Estimated by a model fitted to DFT

Formula	Symmetry	Case	Theory	Result
tetragonal SrTiO₃	I4/mcm, tetragonal	F-Ge pair (Fᵢ–Ge_Sr)	estimated HSE	complex binding energy (positive means attraction) for Ge_Sr[2+] + Fᵢ[+] -> (Ge_Sr-Fᵢ)[3+] 0.27 eV
beta-Ga2O3	C2/m	P on Ga's site next to a vacancy of O	ML-predicted HSE	complex binding energy (positive means attraction) for Fermi level at the conduction band minimum 0.43 eV
4H-SiC	-	S-Be pair (SSi–BeC)	surrogate HSE	complex binding energy (positive means attraction) for neutral defects 5.67 eV
Al1 N1	-	Mo-Mg pair (MoAl–MgAl)	ML-HSE	complex binding energy (positive means attraction) for Mg_Al[−] + Mo_Al[0] -> (Mg_Al-Mo_Al)[−] 0.11 eV
alpha-quartz SiO2	P3221	C on O's site next to interstitial Li	ML-HSE	complex binding energy (positive means attraction) for C_O[2+] + Liᵢ[+] -> (C_O-Liᵢ)[3+] -1.64 eV
zinc oxide (ZnO)	-	defect pair of Ag incorporated on the Zn sublattice and B incorporated on the Zn sublattice	surrogate HSE	complex binding energy (positive means attraction) for Ag_Zn[0] + B_Zn[+] -> (Ag_Zn-B_Zn)[+] 0.49 eV
m-ZrO₂	-	Ni-N pair (Niᵢ–N_O)	ML-HSE	complex binding energy (positive means attraction) for N_O[2+] + Niᵢ[2+] -> (N_O-Niᵢ)[4+] -0.31 eV
diamond cubic Si	Fd-3m	interstitial Co next to interstitial Ni	ML-HSE	complex binding energy (positive means attraction) for Coᵢ[0] + Niᵢ[0] -> (Coᵢ-Niᵢ)[0] 0.18 eV
m-HfO₂	-	O-Li pair (Oᵢ–Li_Hf)	ML-predicted HSE	complex binding energy (positive means attraction) for Li_Hf[0] + Oᵢ[+] -> (Li_Hf-Oᵢ)[+] 1.94 eV
2H-MoS2	P63/mmc	Sb on Mo's site next to interstitial Li	ML-estimated HSE	complex binding energy (positive means attraction) for neutral defects 1.88 eV
anatase TiO₂	I4₁/amd, tetragonal	Nb-Na pair (NbTi–NaTi)	ML-predicted HSE	complex binding energy (positive means attraction) for neutral defects 2.68 eV
Ga1 N1	-	gallium divacancy (VGa–VGa)	ML-estimated HSE	complex binding energy (positive means attraction) for V_Ga[−] + V_Ga[−] -> (V_Ga-V_Ga)[2−] 0.76 eV
sphalerite (ZnS)	-	Zn-Ga pair (ZnS–GaS)	ML-predicted HSE	complex binding energy (positive means attraction) for neutral defects 1.53 eV
cubic BN	-	Se-P pair (SeN–PB)	ML-HSE	complex binding energy (positive means attraction) for P_B[0] + Se_N[+] -> (P_B-Se_N)[+] 0.87 eV
ordered Hf₀.₅Zr₀.₅O₂	Pc, monoclinic	Y-Mn pair (YHf–MnZr), atomically ordered alloy	estimated HSE	complex binding energy (positive means attraction) for Mn_Zr[0] + Y_Hf[−] -> (Mn_Zr-Y_Hf)[−] 0.1 eV
beta-Si₃N₄	P6₃/m, hexagonal	interstitial vanadium next to Y incorporated on the Si sublattice	ML-estimated HSE	complex binding energy (positive means attraction) for neutral defects 4.02 eV